Estimated by a model fitted to DFT

Calculations on a hexagonal Sr(0001)/scheelite CaWO<sub>4</sub>(001) stack with estimated r2SCAN+rVV10 (remark: this method failed a lab check: work of separation) yield a work of separation of 0.9 J/m². With estimated r2SCAN+rVV10, we obtain for AgMg(110) bonded to TiO<sub>2</sub>(100) (rutile structure) (remark: this method failed a lab check: a work of adhesion's change between two substrates) a work of separation of 1.24 J/m². Calculations on P-1 HfZrO4(001) [baddeleyite (001)] on P2/c ScNbO4(110) with estimated r2SCAN+rVV10 yield a work of separation of 1.64 J/m². With estimated r2SCAN+rVV10, we obtain for Fm-3m Co2FeSi(110) on Fm-3m NiSi2(110) a work of separation of 3.62 J/m². With estimated r2SCAN+rVV10, we obtain for a ZrSi2-type HfGe<sub>2</sub>(010)/tetragonal Ba<sub>2</sub>SnO<sub>4</sub>(001) stack (remark: this method failed a lab check: work of separation) a work of separation of 0.79 J/m². Calculations on Ce(111) bonded to TiSi<sub>2</sub>(010) (C49 structure) with estimated r2SCAN+rVV10 (remark: this method has passed no lab check, and failed one on pairs that react) yield a work of separation of 2.75 J/m². Calculations on an orthorhombic V<sub>6</sub>Si<sub>5</sub>(011)/tetragonal ZnF<sub>2</sub>(110) stack with estimated r2SCAN+rVV10 (remark: this method failed a lab check: work of separation) yield a work of separation of 1.31 J/m². Calculations on a cubic Mo<sub>3</sub>Si(100)/orthorhombic BaBr<sub>2</sub>(100) stack with estimated r2SCAN+rVV10 (remark: this method failed a lab check: work of separation) yield a work of separation of 0.9 J/m². With estimated r2SCAN+rVV10, we obtain for a rhombohedral PdCoO<sub>2</sub>(0001)/hexagonal WN(10-10) stack a work of separation of 3.46 J/m². Calculations on P63/mmc Ru(0001) on I-43d Cu15Si4(100) with estimated r2SCAN+rVV10 yield a work of separation of 3.85 J/m². With estimated r2SCAN+rVV10, we obtain for a hexagonal Mg(10-11)/zircon-type ZrSiO<sub>4</sub>(110) stack (remark: this method failed a lab check: work of separation) a work of separation of 1.12 J/m². With estimated r2SCAN+rVV10, we obtain for a tetragonal Ba<sub>3</sub>TiS<sub>5</sub>(001)/tetragonal BiOF(001) stack a work of separation of 0.68 J/m².